# Properties predicted by machine learning for possibly hypothetical materials (not calculations)

[ML-DFT (r2SCAN)] cesium strontium indium fluoride CsSrInF6 (P312): CBM effective mass = 0.67 m_0
[ML-r2SCAN+rVV10] F-43m AlAs(110) on P-43m Cu3NbSe4(110) (remark: this method failed a lab check): work of separation (WoS) = 0.81 J m⁻²
[ML-hybrid DFT (HSE06)] Y2Hf2O5Se2 (I4/mmm), Co on Y's site (remark: further charges may be stable): E(0/-1) - E_VBM = 0.16 eV
[ML-DFT (r2SCAN)] (101)-oriented Cd2Li3NbSe8Zn2 surface (P-4): surface energy σ = 0.37 J m⁻²
[ML-DFT (r2SCAN)] amorphous SiO2/HfO2 with an oxide layer of Tb, at 3.6×10¹⁴ cations/cm² (remark: a learned potential made the glass; this method failed a lab check; the HfO2 is largely crystalline): Vth change = -0.410 V
[ML-r2SCAN with HSE06's shift] non-crystalline Zr34.1Ge3O40.3N22.6 (remark: a learned potential made the glass; this method failed a lab check): predicted Tauc gap energy E_T = 3.27 eV
[an ML model of a learned potential] amorphous Sb95Al5 oxynitride with 22% N: ρ = 5.02 g/cm³
[ML-r2SCAN+rVV10] amorphous Ba83Zr17 oxide (remark: a learned potential made the glass): ρ = 5.42 g/cm³
[ML-hybrid DFT (HSE06)] AsCoS3 (P-1): optical dielectric constant = 7.08
[ML-DFT (r2SCAN)] (001)-oriented AlGdSb2W3 surface (C2/m): E_vac − E_F = 3.74 eV
[ML-r2SCAN+rVV10 with HSE06 band edges] Sc(0001)–SiO2(0001) (quartz structure) interface: electron barrier height = 1.47 eV
[ML-PBEsol+SOC] Sb2S (Cmcm): intrinsic resistivity at 300 K = 33.2 μΩ-cm
[ML-DFT (r2SCAN)] ScMn2Zn intermetallic (I4/mmm): Drude plasma energy ħΩ_p = 3.26 eV
[ML-DFT (r2SCAN)] CaZrO3 (I4/mcm), Zr and Ca on each other's sites, charge: 0: defect formation energy E_form of a closely spaced antisite pair = 1.74 eV
[ML-HSE06+D3] AlClS (Pna2_1): predicted band gap = 5.39 eV
[ML-r2SCAN with HSE06 band edges] Mg2La on Ge(111) (remark: this method failed a lab check): electron barrier height = 0.45 eV